Surrogate-model predictions

We ran estimated HSE06 on Re on Hf's site next to interstitial Na in hafnon, HfSiO4 and found that its binding energy, neutral complex from neutral partners is 2.58 eV.

We ran estimated HSE06 on the Ba_Zn-O_Se pair in zinc-blende ZnSe and found that its neutral binding energy is 0.79 eV.

When Ag on Ga's site next to Re on Ga's site in beta-Ga2O3 (C2/m) is calculated with ML-predicted HSE06, the stabilization energy of the pair in Ag_Ga(-1) + Re_Ga(+2) → Ag_Ga–Re_Ga(+1) is 1.91 eV.

When Se on O's site next to Sr on Zr's site in monoclinic ZrO2 is calculated with ML-predicted HSE06, the charge-conserving binding energy for Se_O(0) + Sr_Zr(-2) → Se_O–Sr_Zr(-2) is 0.39 eV.

When a K_i interstitial beside a Sr_La substitution in hexagonal La2O3 (P-3m1) is calculated with ML-estimated HSE06, the binding energy associated with Sr_La(0) + K_i(+1) → Sr_La–K_i(+1) is 0.33 eV.

We ran estimated r2SCAN on Li hopping via vacancies in Rh (Fm-3m) (fcc, on Rh's site, paired with a vacancy of Rh) and found that its migration barrier is 1.48 eV.

When Mg on Sn's site next to Ta on Sn's site in romarchite (SnO) is calculated with surrogate HSE06, the energy lowering upon pairing, Mg_Sn(0) + Ta_Sn(+1) → Mg_Sn–Ta_Sn(+1) is 0.1 eV.

We ran ML-HSE06 on Na replacing a Zn atom next to interstitial Cr in zinc-blende ZnS and found that its binding energy of the pair in charge state +1 is 1.27 eV.

We ran ML-predicted HSE06 on a nearest-neighbor pair of a vacant O site and Nb on the Si site in Si2N2O (Cmc21) and found that its binding energy of the pair in charge state +1 is 1.07 eV.

We ran surrogate r2SCAN on interstitial tantalum diffusion in Cu2O (Pn-3m) (cuprite, charge +3) and found that its migration energy is 0.98 eV.

We ran estimated HSE06 on interstitial Na next to interstitial Zn in zinc-blende ZnTe (remark: shallow levels aren't counted) and found that its transition level above valence band (+3/+1) is 0.91 eV.

When B at a Si site next to Li at a Si site in β-Si3N4 is calculated with ML-estimated HSE06, the binding energy in the neutral charge state is 1.09 eV.

We ran surrogate r2SCAN on Pt interstitial carrying total charge +2 in ZnO (P63mc) (wurtzite) and found that its migration barrier is 1.16 eV.

When diffusing Pt interstitials, q = 0 in YF3 (Pnma) (orthorhombic) is calculated with ML-r2SCAN, the migration enthalpy is 1.14 eV.

We ran ML-estimated HSE06 on the Be_Al-La_Al complex in α-Al2O3 and found that its stabilization energy of the pair in Be_Al(-1) + La_Al(0) → Be_Al–La_Al(-1) is 0.38 eV.

We ran ML-estimated HSE06 on a nearest-neighbor pair of a Cu_i interstitial and Hf at a B site in cubic BN and found that its binding energy for E_F pinned at mid-gap is -0.15 eV.

We ran ML-predicted r2SCAN on Mo interstitial [+4] in anatase TiO2 and found that its long-range migration barrier is 1.71 eV.

When a nearest-neighbor pair of a V_In vacancy and sulfur on the oxygen site in bixbyite In2O3 (Ia-3) is calculated with ML-estimated HSE06, the binding energy (positive if they attract) (S_O(+2) + v_In(+1) → S_O–v_In(+3)) is 5.54 eV.

When the N_F-Na_Ca complex in CaF2 (Fm-3m) is calculated with ML-estimated HSE06 (remark: shallow levels aren't counted), the energy of the -1/-2 transition below the conduction band bottom is 5.08 eV.

We ran ML-estimated HSE06 on the Be_Zr-Ga_Zr pair in Hf0.5Zr0.5O2 in hafnia's polar orthorhombic form, with Hf and Zr in alternate (001) planes and found that its binding energy for E_F pinned at mid-gap is 0.05 eV.

We ran surrogate HSE06 on the interstitial Zr atom, q = +3 in GaN (P63mc) (wurtzite) and found that its migration enthalpy is 1.8 eV.

We ran estimated HSE06 on the La-on-Al substitution with one Ba atom in place of a host Al atom as its nearest neighbour in zinc-blende AlAs (remark: shallow levels aren't counted) and found that its energy of the +1/0 transition below the conduction band bottom is 1.56 eV.

When a P_C substitution paired with a Cl interstitial in diamond is calculated with ML-HSE06, the defect-pair binding energy for P_C(+1) + Cl_i(-1) → P_C–Cl_i(0) is 1.62 eV.

When lanthanum replacing a hafnium atom paired with an extra, interstitial nitrogen atom in ferroelectric orthorhombic HfO2 is calculated with surrogate HSE06, the binding energy (positive if they attract) (La_Hf(-1) + N_i(-1) → La_Hf–N_i(-2)) is 0.16 eV.